| Crystal | Method | Remark | Result |
|---|---|---|---|
| monolayer MoTe2/Ga0.8Al0.2O1.5 interface | ML-r2SCAN with hybrid band edges | a learned potential made the glass; this method failed a lab check | conduction band discontinuity (Ga0.8Al0.2O1.5 relative to MoTe2) -0.1 eV |
| amorphous Be0.7Si0.3O1.3 on InAs | ML-r2SCAN with hybrid band edges | a learned potential made the glass; this method failed a lab check | conduction band discontinuity (Be0.7Si0.3O1.3 relative to InAs) 4.8 eV |
| AlGaAs2/Y2O3 interface | ML-r2SCAN with hybrid band edges | a learned potential made the glass; this method failed a lab check | conduction band discontinuity (Y2O3 relative to AlGaAs2) 1.0 eV |
| 4H-SiC/Y0.7Ti0.3ON0.43 interface | ML-r2SCAN with hybrid band edges | a learned potential made the glass; this method failed a lab check | conduction band discontinuity (Y0.7Ti0.3O1N0.43 relative to 4H-SiC) -0.3 eV |
| 4H-SiC/Ta0.9Sc0.1O2.4 interface | ML-r2SCAN with hybrid band edges | a learned potential made the glass; this method failed a lab check | conduction band discontinuity (Ta0.9Sc0.1O2.4 relative to 4H-SiC) 0.4 eV |
| Ga2AsP/Ti0.9Sn0.1O2 interface | ML-r2SCAN with hybrid band edges | a learned potential made the glass; this method failed a lab check | conduction band discontinuity (Ti0.9Sn0.1O2 relative to Ga2AsP) 0.2 eV |
| GaN/Tb2O3 interface | ML-r2SCAN with hybrid band edges | a learned potential made the glass; this method failed a lab check; 4f levels left out | conduction band discontinuity (Tb2O3 relative to GaN) 1.2 eV |
| amorphous Ge2Ta2O9 on Si | ML-r2SCAN with hybrid band edges | a learned potential made the glass; this method failed a lab check | conduction band discontinuity (Ge2Ta2O9 relative to Si) 0.9 eV |